Surrogate-model predictions

crystal	case	method	remark	(+1/-1) level measured from the valence band maximum [eV]
polar orthorhombic HfO2	nearest-neighbour pair of substitutional Sr on the Hf site and substitutional As on the O site	ML-estimated HSE06	shallow levels aren't counted	2.58